Estimates for ideal, clean interfaces

| compound | method | remark | work of separation [J/m²] |
|---|---|---|---|
| Cmcm ZrSi2(001) on Pm-3m PaIr3(100) | ML-estimated r2SCAN+rVV10 | - | 4.77 |
| P4/nmm Ta2Se(001) on Fm-3m ScSb(100) | ML-estimated r2SCAN+rVV10 | - | 0.41 |
| Pm-3m YMg(100) on Pm-3m ErMg(110) | ML-estimated r2SCAN+rVV10 | - | 1.99 |
| film of trigonal Nd$_2$O$_2$Se(0001) on hexagonal MnTe(10-10) | ML-estimated r2SCAN+rVV10 | - | 0.56 |
| film of bcc Nb(110) on hexagonal TaSi$_2$(10-11) | ML-estimated r2SCAN+rVV10 | - | 4.18 |
| Pm-3m TiRu(111) on Pm-3m VTc(111) | ML-estimated r2SCAN+rVV10 | - | 7.08 |
| film of rhombohedral Ca$_2$AsI(0001) on orthorhombic BaSi$_2$O$_5$(100) | ML-estimated r2SCAN+rVV10 | - | 0.31 |
| film of CuPd(110) on B-ended aluminium diboride-type ScB$_2$(0001) | ML-estimated r2SCAN+rVV10 | this method has passed no lab check, and failed one on pairs that react | 4.28 |
| film of stannite Cu$_2$CdGeTe$_4$(001) on tetragonal MgH$_2$(110) | ML-estimated r2SCAN+rVV10 | - | 0.68 |
| Pa-3 PdSb2(110) on P42/mnm TiO2(110) | ML-estimated r2SCAN+rVV10 | this method failed a lab check: work of separation | 0.64 |
| Fd-3m ZrW2(100) on Fm-3m K2O(111) | ML-estimated r2SCAN+rVV10 | this method failed a lab check: work of separation | 1.49 |
| film of hexagonal TiB$_2$(10-12) on α-Pt$_2$Si(112) | ML-estimated r2SCAN+rVV10 | - | 3.59 |
| film of Ga(010) on fluorite-type PbF$_2$(110) | ML-estimated r2SCAN+rVV10 | this method failed a lab check: a work of adhesion's change between two substrates | 0.55 |
| film of Au(111) on MnP-type PdSi(011) | ML-estimated r2SCAN+rVV10 | this method has passed no lab check, and failed one on pairs that react | 2.41 |
| film of cubic MgAg(110) on bcc Nb(110) | ML-estimated r2SCAN+rVV10 | - | 3.05 |
| film of orthorhombic YAlO$_3$(001) on rhombohedral RbTbSe$_2$(10-14) | ML-estimated r2SCAN+rVV10 | - | 0.94 |